# ML estimates for known or invented materials (not calculations)

## SiO2–K2O glass (92.5 mol% SiO2, 7.5 mol% K2O)
ML-r2SCAN+rVV10 results
remark: a learned potential made the glass
mean bond length: 1.906 Å

## (ZnO)0.58(WO3)0.42 glass
ML-r2SCAN+rVV10 results
remark: a learned potential made the glass
mean bond length: 1.914 Å